According to ML-r²SCAN+rVV10 with HSE06 band edges, Al₃Sc(111)/Sr-terminated SrHfO₃(010) (orthorhombic perovskite structure) has an electron injection barrier of 1.60 eV.
At the ML-r²SCAN+rVV10 with HSE06 band edges level, In(101)/Ga₂O₃(011̄2) (corundum structure) shows an electron injection barrier of 0.91 eV.
According to ML-r²SCAN+rVV10 with HSE06 band edges, Fe(110)/Zr-terminated CaZrO₃(010) (orthorhombic perovskite structure) has an electron injection barrier of 2.04 eV.
According to ML-r²SCAN+rVV10 with HSE06 band edges, CuPd(110)/MgAl₂O₄(001) (spinel structure) has an electron injection barrier of 3.58 eV.